Surrogate-model predictions

Within ML-predicted DFT-r2SCAN, S migration by the vacancy mechanism in SiC [P63mc] (4H, on C's site, paired with a vacancy of C, charge +2) is found to have a migration barrier of 4.11 eV.

Within ML-predicted DFT-HSE06, vacancy-mediated Se diffusion on the O sublattice in tetragonal zirconium(IV) oxide (ZrO<sub>2</sub>) [P4<sub>2</sub>/nmc] (tetragonal, charge state -2) is found to have a migration barrier of 3.92 eV.

Within ML-DFT-r2SCAN, Mn migration by the interstitial mechanism in HfO2 [P21/c] (monoclinic, charge +1) is found to have a migration barrier of 3.09 eV.